{"compound": "Sr2YGeO6", "space_group": "P2_1/c, monoclinic", "method": "ML-r2SCAN+U", "vib. free energy (1000 K) [meV atom⁻¹]": -279}
{"compound": "DyCoAsO5", "space_group": "I4/m, tetragonal", "method": "ML-r2SCAN+U", "vib. free energy (1000 K) [meV atom⁻¹]": -211}
{"compound": "RbScBr4", "space_group": "Pbcn", "method": "ML-r2SCAN+rVV10", "vib. free energy (1000 K) [meV atom⁻¹]": -532}
{"compound": "Ca5Ho8Zn4O21", "space_group": "I4/m, tetragonal", "method": "ML-DFT (r2SCAN)", "vib. free energy (1000 K) [meV atom⁻¹]": -261}
{"compound": "Nb4RuP", "space_group": "P4/mcc", "method": "ML-DFT (r2SCAN)", "vib. free energy (1000 K) [meV atom⁻¹]": -356}
{"compound": "Ba3O(TeO3)2", "space_group": "P-1, triclinic", "method": "ML-DFT (r2SCAN)", "vib. free energy (1000 K) [meV atom⁻¹]": -343}
{"compound": "CoGeSe3", "space_group": "R-3", "method": "ML-r2SCAN+rVV10", "vib. free energy (1000 K) [meV atom⁻¹]": -381}
{"compound": "LuMgZn2", "space_group": "Fm-3m, cubic", "method": "ML-DFT (r2SCAN)", "vib. free energy (1000 K) [meV atom⁻¹]": -441}
{"compound": "Ca2La4N3", "space_group": "Pmm2, orthorhombic", "method": "ML-DFT (r2SCAN)", "vib. free energy (1000 K) [meV atom⁻¹]": -389}
{"compound": "Ba4Sr4Te3SeO4", "space_group": "P6_3mc, hexagonal", "method": "ML-r2SCAN+rVV10", "vib. free energy (1000 K) [meV atom⁻¹]": -444}
{"compound": "K2UCl4F2", "space_group": "P-1, triclinic", "method": "ML-r2SCAN+U", "vib. free energy (1000 K) [meV atom⁻¹]": -452}
{"compound": "Mn3AlC4", "space_group": "Pm-3m, cubic", "method": "ML-DFT (r2SCAN)", "vib. free energy (1000 K) [meV atom⁻¹]": -157}
{"compound": "CaNiF5", "space_group": "C2/c, monoclinic", "method": "ML-DFT (r2SCAN)", "vib. free energy (1000 K) [meV atom⁻¹]": -280}
{"compound": "NaLiNb2O6", "space_group": "P21/c", "method": "ML-DFT (r2SCAN)", "vib. free energy (1000 K) [meV atom⁻¹]": -211}
{"compound": "SrFeF5", "space_group": "P2_1/c, monoclinic", "method": "ML-r2SCAN+U", "vib. free energy (1000 K) [meV atom⁻¹]": -300}
{"compound": "SeGaTaO6", "space_group": "P4_2nm, tetragonal", "method": "ML-r2SCAN+U", "vib. free energy (1000 K) [meV atom⁻¹]": -205}
{"compound": "Y2Mn2O7", "space_group": "Fd-3m", "method": "ML-r2SCAN+U", "vib. free energy (1000 K) [meV atom⁻¹]": -188}
{"compound": "PtOSeS2", "space_group": "C2/m, monoclinic", "method": "ML-r2SCAN+rVV10", "vib. free energy (1000 K) [meV atom⁻¹]": -313}
{"compound": "La3Sc5Bi4O18", "space_group": "Ia-3d", "method": "ML-DFT (r2SCAN)", "vib. free energy (1000 K) [meV atom⁻¹]": -269}
{"compound": "ScZr4P5", "space_group": "I4/mmm", "method": "ML-DFT (r2SCAN)", "vib. free energy (1000 K) [meV atom⁻¹]": -312}
{"compound": "Lu3TeC4", "space_group": "Pm-3m, cubic", "method": "ML-DFT (r2SCAN)", "vib. free energy (1000 K) [meV atom⁻¹]": -284}
{"compound": "MoMn3", "space_group": "C2/m, monoclinic", "method": "ML-DFT (r2SCAN)", "vib. free energy (1000 K) [meV atom⁻¹]": -351}
{"compound": "CaSn", "space_group": "Cmcm, orthorhombic", "method": "ML-DFT (r2SCAN)", "vib. free energy (1000 K) [meV atom⁻¹]": -469}
{"compound": "Mn2Al4In2CuSiTe14", "space_group": "I-4, tetragonal", "method": "ML-r2SCAN+rVV10", "vib. free energy (1000 K) [meV atom⁻¹]": -468}
{"compound": "chromium diselenide (CrSe2)", "space_group": "R3m, rhombohedral", "method": "ML-r2SCAN+rVV10", "vib. free energy (1000 K) [meV atom⁻¹]": -366}
{"compound": "CaSn5Se5O2", "space_group": "Cm, monoclinic", "method": "ML-r2SCAN+rVV10", "vib. free energy (1000 K) [meV atom⁻¹]": -446}
{"compound": "Nd3IO7", "space_group": "C222_1, orthorhombic", "method": "ML-DFT (r2SCAN)", "vib. free energy (1000 K) [meV atom⁻¹]": -266}
{"compound": "Rb2MgV4O12", "space_group": "P4/nbm, tetragonal", "method": "ML-DFT (r2SCAN)", "vib. free energy (1000 K) [meV atom⁻¹]": -251}
{"compound": "samarium oxysulfide (Sm2O2S)", "space_group": "P-3m1, trigonal", "method": "ML-DFT (r2SCAN)", "vib. free energy (1000 K) [meV atom⁻¹]": -288}
{"compound": "PtRhO2", "space_group": "R-3m, rhombohedral", "method": "ML-DFT (r2SCAN)", "vib. free energy (1000 K) [meV atom⁻¹]": -216}
{"compound": "Zr6WGa2", "space_group": "P-62m", "method": "ML-DFT (r2SCAN)", "vib. free energy (1000 K) [meV atom⁻¹]": -428}
{"compound": "Ti2InN", "space_group": "R3m, rhombohedral", "method": "ML-DFT (r2SCAN)", "vib. free energy (1000 K) [meV atom⁻¹]": -266}